Formula	Space group	Functional	Predicted Eg [eV]
Cs1 P2 S6 Tl1	Imm2	ML-hybrid DFT (HSE06)	3.00
Ir1 O15 Pb16	Cm	ML-HSE06+D3	1.31
I1 O6 Ra1 Y1	P-31c	ML-hybrid DFT (HSE06)	4.31
Cd1 Hg2 Mg2 Ni3 Se8	P-4	ML-G0W0 with spin-orbit coupling	1.05
Ag1 In1 S5 Zn3	C222_1	ML-DD-RSH-CAM with spin-orbit coupling	2.93
Y2BiO	R-3m	ML-hybrid DFT (HSE06)	0.00
Cu2 Nb3 O10	Pbcn	ML-hybrid DFT (HSE06)	0.35
Al4 Co3 O24 Sc9	R3	ML-hybrid DFT (HSE06)	4.36